crystal; symmetry; system; method; remark; result
Cs2TaNbO6; P4mm; (111) surface, from the bulk band edges; ML-r2SCAN; -; IP 4.99 eV
NbTcAl; Pnma; (100) surface; ML-r2SCAN; -; workfunction 4.09 eV
Ni(111) on Ga2O3(11−20) (corundum structure); -; -; ML-r2SCAN+rVV10; this method failed a lab check; interfacial work of separation 1.74 J/m2
Ba2SiB2F14; No. 12; (40-3) face; ML-r2SCAN; -; specific surface energy 0.28 J/m2
AlTi2ScC; No. 123; (102) face; ML-r2SCAN; -; workfunction 3.45 eV
Nb; Im-3m; dilute Ag solute; ML-r2SCAN; -; heat of solution with respect to the pure elemental solute 0.70 eV
Ca4RuSi; P4/nmm; Si migration by the vacancy mechanism, path: the easiest; ML-r2SCAN on a learned potential's paths; -; diffusion energy barrier 2.03 eV
In0.875Ga0.125As0.375P0.625/Al0.875Ga0.125As heterojunction grown on Zn0.625Cd0.375Se(001); -; -; ML-HSE06+SOC; this method failed a lab check; conduction band offset of Al0.875Ga0.125As with respect to In0.875Ga0.125As0.375P0.625 0.54 eV
Mg4CdTe5; R3m; (0001) surface, from the bulk band edges; ML-HSE06; -; IP 6.03 eV
MoIn6O12; No. 148; -; ML-r2SCAN; -; average LTC at 300 K excluding isotope scattering, from r2SCAN Boltzmann transport calculations 2.33 W m⁻¹ K⁻¹
tetragonal NiF2 (101) covered by cubic MgCu2 (100); -; -; ML-r2SCAN+rVV10 with HSE06 band edges; this method failed a lab check; n-type Schottky barrier height 2.38 eV
YB12/CdZnTe2 (001) Schottky contact; -; -; ML-r2SCAN with HSE06 band edges; this method failed a lab check; n-type Schottky barrier height 0.60 eV
melt-quenched amorphous aluminum tantalum oxynitride (Al0.88Ta0.12O1.345N0.183); -; -; an ML model of a learned potential; -; density 3.87 g/cc
GeOS; No. 160; -; ML-r2SCAN and r2SCAN+rVV10; -; high-frequency dielectric constant 4.44
CaV6Ga2Ir2; P-62m; -; ML-r2SCAN; -; G 63 GPa
NbLaCa2O6; No. 7; iron replacing niobium, in the growth regime where the defect forms most readily; ML-r2SCAN with HSE06 band edges; further charges may be stable; midgap formation energy -0.10 eV
Al0.75Ga0.25As/GaAs heterojunction grown on GaSb(001); -; -; ML-HSE06+SOC; this method failed a lab check; conduction band offset of GaAs with respect to Al0.75Ga0.25As -0.54 eV
La20O19; No. 87; (110) face; ML-r2SCAN; -; specific surface energy 0.91 J/m2
ordered W0.5Mo0.5O3; No. 160; -; ML-r2SCAN; without LO-TO splitting; highest optical phonon frequency at Γ 1057 cm-1
Fe2Mg; No. 227; -; ML-r2SCAN; -; electron-phonon resistivity at 300 K 14.1 μΩ-cm
F-43m AlAs(100) on Fm-3m GeTe(100); -; -; ML-r2SCAN+rVV10 with HSE06 band edges; -; valence band offset of AlAs with respect to GeTe -1.04 eV
melt-quenched amorphous Mg0.51Si0.25Al0.17Ta0.07O1.44; -; -; an ML model of a learned potential; -; density 3.33 g/cc
Al3PtNb2; No. 194; -; ML-r2SCAN; -; G 115 GPa
V (110) coating on HfSiO4 (100) (zircon type); -; -; ML-r2SCAN+rVV10 with HSE06 band edges; -; n-type Schottky barrier height 2.39 eV
CdMgY4O8; R3m; (01-12) surface; ML-r2SCAN+U; -; specific surface energy 1.10 J/m2
Zr (0001)/1L SnSe2 junction; -; -; ML-r2SCAN+rVV10; -; unrelaxed work of adhesion 7.11 J/m2
ZnS0.3125Te0.6875/InP heterojunction grown on InP(001); -; -; ML-HSE06+SOC; this method failed a lab check; conduction band offset of InP with respect to ZnS0.3125Te0.6875 -0.64 eV
ThGaLiCl6; No. 163; -; ML-r2SCAN+rVV10; -; effective hole mass 1.10 m₀
PtTe/1L SnSe junction; -; -; ML-r2SCAN+rVV10 with HSE06 band edges; this method failed a lab check; n-type Schottky barrier height 1.23 eV
melt-quenched amorphous Ni0.54H0.46 (density 1.825 g/cm³); -; -; ML-r2SCAN+rVV10; a learned potential made the glass; modulus of elasticity in tension 97 GPa
C10H6F4O4; No. 14; -; ML-r2SCAN and r2SCAN+rVV10; -; high-frequency dielectric constant 2.66
ordered Sr0.6Ca0.4GaPO; No. 164; -; ML-r2SCAN; -; electron band mass 0.33 m₀